## AlCa₃P₃ [Pnma, orthorhombic], indium substituting for phosphorus (In_P)
ML-r²SCAN with HSE06 band edges results
remark: further charges may be stable
(0/-) acceptor level above the valence band: 1.0 eV

## CdCu₃S₅Sb [Pmn2₁, orthorhombic]
ML-HSE06 results
estimated bandgap: 0.7 eV

## monolayer GeSe on TiTe2
ML-r²SCAN+rVV10 results
unrelaxed W_sep: 0.3 J m-2

## Pd₂SbSi [Pmn2₁, orthorhombic], neutral silicon vacancy (V_Si), Si-rich growth conditions
ML-r²SCAN results
defect formation energy: 0.6 eV